A fitted model's guesses for known or invented materials:

ML-HSE06 gives Ru4TiCa10O20 (space group P4/m) a predicted energy gap of 0.63 eV.